Predictions of a model fitted to DFT for possibly hypothetical materials:

We ran ML-r2SCAN+rVV10 on monolayer WSSe (Se side down)/Rh(110) and found that its ideal work of separation (unrelaxed) is 1.41 J m-2.
When a Hf2Si3(101) slab (Pmmn, No. 59) is calculated with an ML model of the study of adsorption in HSE06+D4 (starting from r2SCAN's structures), the energy change on oxygen adsorption using the HSE06 hybrid functional with Grimme's D4 dispersion is -1.95 eV.
When interstitial Au in BiAl3O6 (Pna21) is calculated with an ML model of the study of a defect (r2SCAN, against HSE06's band edges) (remark: further charges may be stable), the E_f(defect) at E_F = (E_V + E_C)/2 for the most favorable chemical potentials is 4.92 eV.
When Pd6Ga2Sb (C2/m) is calculated with ML-r²SCAN, the plasma frequency is 5.18 eV.
When K2Sr2Ag3Au (Pm, No. 6) is calculated with ML-r²SCAN, the formation enthalpy is -0.25 eV atom⁻¹.
When Ga on In's site in BiIn2GaS6 (P21/m) is calculated with ML-HSE (remark: further charges may be stable), the (0/-) defect level above the top of the valence band is 2.69 eV.
When monolayer h-BN/TiN(100) is calculated with ML-r2SCAN+rVV10, the ideal work of separation (unrelaxed) is 0.41 J m-2.
We ran ML-r²SCAN on Y0.44Si0.42Al0.14O1.71 glass (remark: a learned potential made the glass) and found that its formation energy per atom is -3.36 eV atom⁻¹.
We ran ML-r²SCAN on a neutral N vacancy in Ga3BN4 (Pmn21, No. 31) (N-rich) and found that its defect formation enthalpy ΔH_f is 3.73 eV.
When monolayer WS2/Rh(100) is calculated with ML-r2SCAN+rVV10 with HSE06 band edges (remark: this method failed a lab check), the n-type SBH is 0.96 eV.
When Pt3Bi3Mg2 (Immm, No. 71) is calculated with ML-r²SCAN, the plasma frequency is 4.26 eV.
When GdYO3(110) [Pnma] covered by WS2(0001) [P63/mmc] is calculated with ML-r2SCAN+rVV10 with HSE06 band edges (remark: 4f levels left out), the ΔE_v (WS2 relative to GdYO3) is 0.35 eV.
When Y3Ge5 on In2AsP(110) is calculated with ML-r²SCAN, the energy per unit interface area is -0.18 J m-2.
We ran ML-r²SCAN on Y4NiIn (C2/c) and found that its formation enthalpy is -0.33 eV atom⁻¹.
We ran ML-r2SCAN+rVV10 on amorphous Al62B38 oxide (remark: a learned potential made the glass) and found that its density ρ is 2.72 g/cm^3.
We ran ML-r2SCAN+rVV10 with HSE06 band edges on interstitial S in Lu2Pd3Se3S3 (P21) (in the growth that favours it most) (remark: further charges may be stable) and found that its defect formation enthalpy with the Fermi energy at midgap is 1.55 eV.